# Surrogate-model predictions for known or invented materials (not first-principles results)

ZnAl$_{2}$SnP$_{4}$ (I$\bar{4}$2m, no. 121), V$_{\mathrm{Zn}}$, growth conditions most conducive to defect formation / ML-r²SCAN with HSE06 band edges (remark: further charges may be stable) / formation energy for E$_{F}$ in the middle of the band gap: 2.2 eV